ML estimates for real and hypothetical materials:

Task: estimate the ML-r²SCAN+rVV10 result for amorphous Zr0.6Y0.26La0.14O1.8 (remark: a learned potential made the glass).
Answer: formation energy -3.75 eV/atom

Task: estimate the ML-HSE06 + spin-orbit coupling result for the Ga0.6875In0.3125P/MgSe heterojunction grown on GaAs(001) (remark: this method failed a lab check).
Answer: hole barrier from the first layer into the second 1.32 eV

Task: estimate the ML-DFT (r2SCAN) result for HfSiO4 covered by HfZn (remark: a learned potential made the glass).
Answer: unrelaxed work of separation 1.73 J/m²

Task: estimate the ML-r²SCAN+D4 result for CuLuS2SeSr(011) [Cmcm].
Answer: ionization potential 4.91 eV

Q: What does ML-r²SCAN+rVV10 give for Ac2K5Te8Tl5(111) [P1]?
A: The surface energy is 0.34 J/m2.

Task: estimate the ML-DFT (r2SCAN) result for CClLa2N3 [Cmmm].
Answer: electron effective mass 0.90 m_e

Task: estimate the ML-DFT (r2SCAN) result for calcium metasilicate [P-31m].
Answer: electronic permittivity 3.18

Q: What does ML-r²SCAN+rVV10 give for the Vac_I⁰ defect in I6K4Pb [Pbam] (iodine-rich environment)?
A: The formation energy is 3.01 eV.